Please note that all values here are machine-learned estimates of the indicated method's results, not actual calculations or measurements. Some random noise has been added.

We consider the complex formed by a Mo dopant on a La site and interstitial S in A-La2O3, for which the estimated HSE06 hybrid DFT binding energy (positive if they attract) (between neutral defects) is 1.81 eV.
For the Li(W)–H(i) complex in 2H-Se2W, estimated HSE06 hybrid DFT gives the complex binding energy (isolated defects minus complex) for neutral defects as 1.62 eV.
For the Sc_Al–N_As center in B3 aluminum arsenide, we find the estimated HSE06 hybrid DFT binding energy of the complex (neutral pair from neutral constituents, positive if bound) to be about 0.9 eV.
[estimated HSE06 hybrid DFT] The E$_{b}$ for neutral defects (positive means attraction) for an In–La defect pair (In$_{Ge}$–La$_{Ge}$) in diamond-cubic germanium (Fd$\bar{3}$m) is 0.1 eV.
Applied to H on O's site next to interstitial Al in ceria (CeO2) (Fm-3m), estimated HSE06 hybrid DFT gives the E_b for neutral defects (energy cost of separating the pair) as 2.38 eV.
For the NiSi (MnP type)/SiGe(100) heterointerface hosting one S atom in an interstitial position (remark: an idealized interface), we find the estimated r2SCAN meta-GGA dopant segregation energy (best interface site relative to the semiconductor interior, negative if the interface is preferred) to be about -3.0 eV.
Estimated r2SCAN meta-GGA puts the relaxed adhesion energy (work per area to split the interface, minimized over which surface keeps the impurity) for a layer of Cr(110) on a substrate of rutile-structured TiO2(100) with 3/4 ML of S sandwiched between them (remark: not checked against measurements) at about 0.19 J/m².
For the pair binding energy for neutral defects (> 0 is attractive) of the Mn–P complex (Mn_Sc–P_Sc) in C-type scandium sesquioxide, estimated HSE06 hybrid DFT yields about 0.3 eV.
The estimated r2SCAN meta-GGA number for the energy of segregation (dopant at the optimal interface site minus dopant in the semiconductor) of an extra S atom between lattice sites placed at the TiNiGa-on-Ge(110) interface (remark: an idealized interface) is about -3.17 eV.
The entry for a single Cl interstitial at the interface between Re and Ge(110) (remark: an idealized interface) records the estimated r2SCAN meta-GGA dopant segregation energy (positive if the dopant prefers the semiconductor interior to every interface site) as -2.7 eV.
When the complex formed by an interstitial W atom and Nb incorporated on the Ge sublattice in zinc-blende Si0.5Ge0.5 (ordered alloy phase) is treated with estimated HSE06 hybrid DFT, the binding energy of the complex for neutral defects (positive = bound) is about 1.45 eV.
Using estimated HSE06 hybrid DFT, we find that the binding energy (positive if they attract) (between neutral defects) for a complex of oxygen replacing nitrogen and zirconium replacing boron (ON–ZrB) in c-BN is about 1.68 eV.
Method: estimated HSE06 hybrid DFT; property: sequential binding energy (energy with which the preformed neutral cluster holds one further neutral interstitial); structure: interstitial vanadium attached to a complex of one vacancy and two Ge on adjoining lattice sites in diamond cubic Si (Fd-3m); value: 3.31 eV.
